Estimated by a model fitted to DFT

ML-estimated r²SCAN+rVV10 run on NbGe₂(0001)/Ti(0001) interface finished: W_sep = 4.74 J/m²
ML-estimated r²SCAN+rVV10 run on NbAs(103)/Pt(100) interface finished: W_sep = 3.55 J/m²
ML-estimated r²SCAN+rVV10 run on Pd₇Se₂(101̄)/ZrSiSe(001) interface finished: W_sep = 1.11 J/m²
ML-estimated r²SCAN+rVV10 run on Sc(0001)–C-terminated W₂C(110) interface (remark: this method has passed no lab check, and failed one on pairs that react) finished: W_sep = 4.23 J/m²
ML-estimated r²SCAN+rVV10 run on Cd(0001)/PbCl₂(001) interface (remark: this method failed a lab check: work of separation) finished: W_sep = 0.35 J/m²
ML-estimated r²SCAN+rVV10 run on ZrRu(100)/Pd(110) interface finished: W_sep = 5.03 J/m²
ML-estimated r²SCAN+rVV10 run on NiAl(110)/TiTe₂(0001) interface finished: W_sep = 0.77 J/m²
ML-estimated r²SCAN+rVV10 run on Al(001) on LaPO4(001) (monazite structure) (remark: this method failed a lab check: a work of adhesion's change between two substrates) finished: W_sep = 0.68 J/m²